Machine-learning estimates, not calculations

Q: What does estimated r2SCAN+rVV10 give for a Cr(110)/PtCoO2(11−20) (delafossite structure) stack (remark: this method has passed no lab check, and failed one on pairs that react)?
A: The work of separation is 3.91 J m⁻².

Task: estimate the estimated r2SCAN+rVV10 result for Cu(110) on a V2C(010) substrate.
Answer: work of separation 3.45 J m⁻²

Q: What does estimated r2SCAN+rVV10 give for WC(10-10) on a NdHg(100) substrate?
A: The work of separation is 3.5 J m⁻².

Q: What does estimated r2SCAN+rVV10 give for Co2Si(001) on a CuAl2(101) substrate?
A: The work of separation is 3.65 J m⁻².

Q: What does estimated r2SCAN+rVV10 give for P-4m2 Si3Ge(110) [diamond structure (100)] on Fd-3m Ge(100)?
A: The work of separation is 1.75 J m⁻².

Task: estimate the estimated r2SCAN+rVV10 result for V3Si(111) on a rhombohedral MoS2(0001) substrate (remark: this method failed a lab check: work of separation).
Answer: work of separation 1.81 J m⁻²

Task: estimate the estimated r2SCAN+rVV10 result for TiSi(001) on a NaI(110) substrate (remark: this method failed a lab check: work of separation).
Answer: work of separation 0.77 J m⁻²

Task: estimate the estimated r2SCAN+rVV10 result for Nb2B3(010) on a PrBr3(11-20) substrate (remark: this method failed a lab check: work of separation).
Answer: work of separation 0.86 J m⁻²